Predictions of a model fitted to DFT for possibly hypothetical materials (not first-principles results)

crystal & symmetry & case & functional & result \\
\hline
CdSnTeO$_6$ & P321 & at 300 K & ML-r²SCAN & phonon thermal conductivity of the isotopically pure crystal 6 W/m-K \\
Cs$_2$NbCo$_3$Cu$_7$Si$_3$Te$_{16}$ & Cc & temperature: 300 & ML-r²SCAN & κ$_L$ (avg., isotopically pure, 300 K, r2SCAN-BTE) 0.6 W/m-K \\
Y$_7$ScS$_{12}$ & Pc & - & ML-r2SCAN+rVV10 & κ$_L$ (avg., isotopically pure, 300 K, r2SCAN-BTE) 1.7 W/m-K \\
Ca$_3$BeO$_4$ & Ima2 & at 300 K & ML-r²SCAN & phonon thermal conductivity of the isotopically pure crystal 5 W/m-K \\
Ga2(CN2)3 & P1 & - & ML-r²SCAN & κ$_L$ (avg., isotopically pure, 300 K, r2SCAN-BTE) 6 W/m-K \\
BeSiAsP & P$\bar{1}$ & - & ML-r2SCAN+rVV10 & κ$_L$ (avg., isotopically pure, 300 K, r2SCAN-BTE) 82 W/m-K \\
CsK$_2$Si$_3$Te$_2$S$_4$ & C2/m & - & ML-r2SCAN+rVV10 & κ$_L$ (avg., isotopically pure, 300 K, r2SCAN-BTE) 0.5 W/m-K \\
BaLu$_2$O$_4$ & Pnma & at 300 K & ML-r²SCAN & phonon thermal conductivity of the isotopically pure crystal 7 W/m-K \\
GaAsO$_3$ & P2$_1$/c & - & ML-r²SCAN & κ$_L$ (avg., isotopically pure, 300 K, r2SCAN-BTE) 4 W/m-K \\
Cs$_2$K$_3$PuO$_6$ & C2/m & - & ML-r²SCAN & κ$_L$ (avg., isotopically pure, 300 K, r2SCAN-BTE) 1.3 W/m-K \\
Ag4HgSi2S7 & Cc & - & ML-r2SCAN+rVV10 & κ$_L$ (avg., isotopically pure, 300 K, r2SCAN-BTE) 0.30 W/m-K \\
La$_3$InTe$_6$ & Cmc2$_1$ & - & ML-r2SCAN+rVV10 & κ$_L$ (avg., isotopically pure, 300 K, r2SCAN-BTE) 1.5 W/m-K \\
TaMnCoGa & F-43m & at 300 K & ML-r²SCAN & phonon thermal conductivity of the isotopically pure crystal 24 W/m-K \\
La$_6$Sn$_2$GeS$_{14}$ & P$\bar{3}$m1 & at 300 K & ML-r²SCAN & phonon thermal conductivity of the isotopically pure crystal 0.9 W/m-K \\
Ti$_3$PtS$_8$ & Immm & at 300 K & ML-r2SCAN+rVV10 & phonon thermal conductivity of the isotopically pure crystal 10 W/m-K \\
Hg$_2$Si$_2$Sb$_3$P & C2 & - & ML-r²SCAN & κ$_L$ (avg., isotopically pure, 300 K, r2SCAN-BTE) 1.0 W/m-K \\